Output of a DFT surrogate for real and hypothetical materials.

In$_{0.25}$Al$_{0.25}$Ga$_{0.5}$As/GaAs$_{0.5625}$Sb$_{0.4375}$ interface, coherently strained to (001)-oriented AlAs by ML-HSE06 with spin–orbit coupling (remark: this method failed a lab check) → CBO (GaAs$_{0.5625}$Sb$_{0.4375}$ − In$_{0.25}$Al$_{0.25}$Ga$_{0.5}$As) 0.1 eV